Sr<sub>2</sub>SbO<sub>3</sub>As [Pnma], V<sub>O</sub> by ML-DD-RSH-CAM (remark: further charges may be stable) => trap level E<sub>t</sub> − E<sub>v</sub> (+1/0) 0.80 eV